Values estimated by a neural network for known or invented materials (not calculations).

When the Pbca PdSe2(001)/Pbca ZnSb(010) interface is calculated with ML-r²SCAN+rVV10 (remark: this method failed a lab check), the work of separation is 0.4 J/m².

We ran ML-DFT-r2SCAN on a-(Ta2O5)0.243(TiO2)0.432(Y2O3)0.108(HfO2)0.216 (remark: a learned potential made the glass) and found that its static dielectric constant is 22.

When AlCs2SSb in Pbam, No. 55 is calculated with ML-HSE06+D3, the predicted band gap is 1.8 eV.

When Ba2Cu2Ag15 in R-3m is calculated with ML-DFT-r2SCAN, the resistivity at 300 K is 15 μΩ cm.